ML-r2SCAN+rVV10 gives ScSe$_3$Si in I4mm a vibrational Helmholtz free energy at 298 K of -16 meV per atom. ML-r2SCAN+U predicts that Ba$_2$Cl$_2$CoO$_6$S$_2$ in Pnnm has a vibrational Helmholtz free energy at 298 K of 22 meV per atom. ML-r2SCAN+rVV10 predicts that Bi6SnSe10 in R-3m has a vibrational Helmholtz free energy at 298 K of -62 meV per atom. ML-r2SCAN meta-GGA predicts that BaCrO4 in P21/c has a vibrational Helmholtz free energy at 298 K of 31 meV per atom. ML-r2SCAN meta-GGA gives Cu$_3$O$_6$W in Pa$\bar{3}$ a vibrational Helmholtz free energy at 298 K of 33 meV per atom. ML-r2SCAN meta-GGA gives InNZr$_3$ in Cmcm a vibrational Helmholtz free energy at 298 K of -2 meV per atom. ML-r2SCAN meta-GGA gives Tl3CeF7 (thallium cerium fluoride) in I4_1/amd a vibrational Helmholtz free energy at 298 K of -38 meV per atom. ML-r2SCAN+U gives F$_7$LaNa$_2$Ni in Pnma a vibrational Helmholtz free energy at 298 K of 4 meV per atom. ML-r2SCAN+U gives Li2MgO2 in I4/mmm a vibrational Helmholtz free energy at 298 K of 60 meV per atom. ML-r2SCAN+U gives MoO$_6$SnTe in P4$_2$nm a vibrational Helmholtz free energy at 298 K of 40 meV per atom. ML-r2SCAN meta-GGA predicts that Ra2BiScO6 in Fm-3m has a vibrational Helmholtz free energy at 298 K of 11 meV per atom. ML-r2SCAN meta-GGA predicts that CsHoO$_{12}$P$_4$ in P2$_1$/c has a vibrational Helmholtz free energy at 298 K of 68 meV per atom. ML-r2SCAN meta-GGA predicts that Na$_5$O$_4$Sc in Pmmn has a vibrational Helmholtz free energy at 298 K of 19 meV per atom. ML-r2SCAN+U predicts that Cr$_2$LiMo$_3$O$_{12}$ in P$\bar{1}$ has a vibrational Helmholtz free energy at 298 K of 47 meV per atom. ML-r2SCAN meta-GGA gives BBi$_3$Mo$_2$O$_{12}$ in C2/c a vibrational Helmholtz free energy at 298 K of 36 meV per atom. ML-r2SCAN meta-GGA gives CaGeO$_6$Ta in P$\bar{3}$1c a vibrational Helmholtz free energy at 298 K of 35 meV per atom.